Rough figures, taken from calculations and perturbed at random.

Evaluating the migration energy along [0 0 1] for Au(i) diffusion in α-quartz silicon(IV) oxide (q = -1) with approximate r²SCAN gives about 0.8 eV.
This section concerns Sn(i) diffusion in garnet Y3Al5O12 (q = +4) (remark: r2SCAN's barrier changed by -0.30 eV from the smaller supercell to the larger, so it may not be converged in the cell's size; In r2SCAN a form with the displaced host atom further from the guest, or the host further rearranged, lies up to 0.2 eV below the lowest compact form), whose Em (3D) in approximate HSE06 is about 1.80 eV.
In the approximate r²SCAN description of Pd(i) diffusion in orthorhombic yttrium(III) fluoride (q = 0), the migration energy along [0 1 0] is about 0.7 eV.
The short answer is that the approximate HSE06 migration energy along [0 0 1] for Au migration by the interstitial mechanism in HfSiO4 (I41/amd, zircon-type, charge -1) is about 0.60 eV.
Applied to C(i) diffusion in zinc blende boron nitride (q = 0), approximate r²SCAN gives the Em (3D) as about 1.66 eV.
We report the approximate r²SCAN Em (3D) for Co migration by the interstitial mechanism in GaP (F-43m, zinc-blende, charge +1, unpaired electrons: 2) as about 0.35 eV.
Modelling vacancy-assisted diffusion of substitutional germanium on gallium sites in wurtzite gallium mononitride (q = -2) with approximate r²SCAN, one finds that the 2D migration barrier in the (0 0 1) plane is about 2.8 eV.
Note on C migration by the interstitial mechanism in BAs (F-43m, zinc-blende, charge 0, unpaired electrons: 2) (remark: If the spin changes on the way, to 0 unpaired electrons, the barrier in r2SCAN could be as low as 0.84 eV; If the spin changes on the way, to 0 unpaired electrons, the barrier in HSE06 could be as low as 0.78 eV): Em (3D) with approximate HSE06 is about 0.88 eV.
We consider vacancy-assisted diffusion of substitutional tellurium on silicon sites in diamond-cubic elemental silicon (q = 0, unpaired electrons: 2) (remark: If the spin changes on the way, to 0 unpaired electrons, the barrier in r2SCAN could be as low as 1.95 eV; If the spin changes on the way, to 0 unpaired electrons, the barrier in HSE06 could be as low as 1.97 eV), for which the approximate HSE06 Em (3D) is about 2.0 eV.
